{"formula": "Sc6As2P3Se", "sg": "C2/m", "xc": "ML-DFT-r2SCAN", "L* (CIELAB colour)": 68.6}